Predictions of a model fitted to DFT for possibly hypothetical materials (not first-principles results)

compound & symmetry & functional & solar absorptance of an opaque sample [%] \\
\hline
Sn1 Ti2 Zn1 & P4/mmm, tetragonal & ML-DFT (r2SCAN) & 47 \\